Neural-network predictions for known or invented materials (not first-principles results).

- LiMn2Co3Pd3W18 [No. 123]: ML-r²SCAN lowest plasmon 18.2 eV
- Cs3HSe2O8 phase III: ML-r²SCAN predicted band gap with spin-orbit coupling 4.82 eV